ML-r²SCAN+rVV10 gives amorphous Se-Sb-Ge (17 at.% Sb and 7 at.% Ge, balance Se) (remark: a learned potential made the glass) a Young's modulus of 16.0 GPa.
ML-r²SCAN+rVV10 gives amorphous P-Ge-Sn-Al (30 at.% Ge, 9 at.% Sn and 5 at.% Al, balance P) (remark: a learned potential made the glass) a Young's modulus of 64 GPa.
ML-r²SCAN+rVV10 gives amorphous aluminum silicon boron oxide (Al0.61Si0.31B0.08O1.655) (remark: a learned potential made the glass) a Young's modulus of 105 GPa.
ML-r²SCAN+rVV10 gives amorphous Te-Ge-Si-As (21 at.% Ge, 19 at.% Si and 15 at.% As, balance Te) (remark: a learned potential made the glass) a Young's modulus of 26.2 GPa.
ML-r²SCAN+rVV10 predicts that amorphous B2S78Se20 (remark: a learned potential made the glass) has a Young's modulus of 10.6 GPa.
ML-r²SCAN+rVV10 gives amorphous germanium tantalum oxide (Ge0.69Ta0.31O2.155) (remark: a learned potential made the glass) a Young's modulus of 62 GPa.
ML-r²SCAN+rVV10 gives a-Y2O3-Al2O3-BaO (molar ratio 60.2:16.8:23) (remark: a learned potential made the glass) a Young's modulus of 96 GPa.
ML-r²SCAN+rVV10 gives amorphous barium calcium silicon strontium oxide (Ba0.66Ca0.16Si0.13Sr0.05O1.13) (remark: a learned potential made the glass) a Young's modulus of 44.4 GPa.
ML-r²SCAN+rVV10 gives amorphous zirconium aluminum oxide (Zr0.62Al0.38O1.81) (remark: a learned potential made the glass) a Young's modulus of 145 GPa.
ML-r²SCAN+rVV10 predicts that amorphous Al-Ga-O (cation ratio Al:Ga = 50:50) (remark: a learned potential made the glass) has a Young's modulus of 135 GPa.
ML-DFT (r2SCAN) gives amorphous W-Si (24 at.% Si, balance W) (remark: a learned potential made the glass; the modulus is about 15% above a fully relaxed glass's) a Young's modulus of 234 GPa.
ML-r²SCAN+rVV10 gives amorphous germanium boron silicon oxide (Ge0.54B0.39Si0.07O1.805) (remark: a learned potential made the glass) a Young's modulus of 38.2 GPa.